Estimates, from a fitted model

ML-estimated Debye temperature Θ_D [K]:
CdCaSi₃: 382
RuSi₀.₄₂Ge₀.₅₈: 418
Bi₃CoTb: 167
Ni₂TmSi₂: 399
NbGaNa₄O₆: 467
Nb3C: 405
Ca0.41Sr0.59Pd3P: 226
Sb₄Se₅: 184
MgSmRbS₃ (space group Cmcm): 249
K₃As₂: 198
La₃P₆Ru₈ (space group Fmmm): 360
Bi₄Ce₃Pd₀.₁Pt₂.₉: 197
Re₂Ga₄Te₈: 177
CaFe2As0.87P1.13: 335
Zr₀.₀₅Ti₀.₉₅As₁.₄Se₀.₅: 402
S₂Ag: 238
AlSn2Rh5 (space group I4/mcm): 323
Te8Mo4Rh2: 185
Pt₃Ta₄Te₁₆: 164
F₂: 157
YSe₃: 218
Sc2Re3Ge4: 356
EuAg2SnSe2S2: 170
Ni₂W: 413
Ni₃GaKI₁₀: 124
La3Sm7P3Rh6: 201
InMgTb: 287
In₂Mn₃: 289
Sr₀.₈₅Ce₀.₁₅: 137
ZrAs₁.₁₂O₀.₂₈Se₀.₅: 339
SiP₂Mo₅: 462
Cs₀.₆K₁.₄ZrO₃ (space group Cmcm): 307